compound, symmetry, functional, remark, estimated band gap [eV]
C₇H₅PrO₇S, #2, ML-HSE, 4f levels left out, 4.25